Pm-3m LaCd(100) on P42/mnm ZnF2(100) was studied in ML-r²SCAN+rVV10 with HSE06 band edges (remark: this method failed a lab check), where its φBn equals 0.47 eV.
NaCl-type NdN(100) contacted by hexagonal YSi2(10-10) was studied in ML-r²SCAN+rVV10 with HSE06 band edges (remark: this method failed a lab check; 4f levels left out), where its φBn equals -0.45 eV.